Surrogate-model predictions

compound  symmetry  case  functional  remark  result
m-HfO₂  -  Ca_Hf-Cd_Hf pair  surrogate HSE06 hybrid DFT  shallow levels aren't counted  transition level above valence band (-1/-2) 1.23 eV
2H-MoS₂  P6₃/mmc  F_S-Se_S pair  estimated HSE06 hybrid DFT  shallow levels aren't counted  transition level above valence band (+1/0) 0.54 eV
CuAu-I ordered InGaAs2  P-4m2  F on As's site next to a vacancy of Ga, an ordered alloy  ML-estimated HSE06 hybrid DFT  shallow levels aren't counted  transition level above valence band (0/-1) 0.17 eV
AlN (aluminum nitride)  -  Li_Al-Cᵢ pair  ML-estimated HSE06 hybrid DFT  shallow levels aren't counted  transition level above valence band (0/-1) 3.07 eV